Estimates, from a fitted model

For each compound: ML-estimated characteristic Debye temperature [K]; ML-estimated melting temperature T_m [kelvins]; ML-estimated thermal conductivity κ [W/(m K)]; ML-estimated atomic volume [Å³]
Al$_{4}$IrSi$_{2}$Tb: 421 1659 19.0 17.7
CdFH: 239 582 7.2 12.7
Nb0.43Mo0.57B2: 785 2772 61 8.7
Ca$_{0.0985}$Sr$_{0.8865}$Ba$_{0.007}$VO$_{2.91}$ (No. 221): 589 2218 16.0 11.4
Ir$_{0.551}$I$_{0.029}$Rh$_{0.36}$Se$_{2}$: 236 1416 3.19 19.2
B2SnAu5: 164 976 21.6 15.5
EuGeMnS$_{4}$: 261 1322 1.44 23
Sc4Co2In5: 299 1291 12.4 19.9
GdZr3: 253 1715 11.6 25
P$_{2}$Sr$_{2}$Zn: 314 1559 2.09 25
Pd$_{0.12}$Au$_{0.88}$ (No. 225): 175 1312 192 16.6
BrNdO$_{4}$Tm$_{2}$ (No. 123): 305 2170 2.71 16.7
Ne$_{0.8}$Bi$_{0.2}$: 87.1 113 2.06 22
VKHgO4: 241 1003 1.22 16.0
LaAl4Si2Os: 408 1701 15.4 18.1
Ce$_{5}$Ge$_{3}$Sn: 216 1617 1.02 28